Task: estimate the ML-r2SCAN+rVV10 result for (La₂O₃)₀.₃₇(SiO₂)₀.₅₄₈(ZnO)₀.₀₈₂ glass (remark: a learned potential made the glass).
Answer: Young's modulus 78 GPa

Task: estimate the ML-r2SCAN+rVV10 result for amorphous As20Ge37Se43 (remark: a learned potential made the glass).
Answer: Young's modulus 28 GPa

Q: What does ML-r2SCAN+rVV10 give for As₆Te₅₉Se₃₅ glass (at.%) (remark: a learned potential made the glass)?
A: The Young's modulus is 17 GPa.

Q: What does ML-r2SCAN+rVV10 give for amorphous As24In57Se19 (remark: a learned potential made the glass)?
A: The Young's modulus is 43 GPa.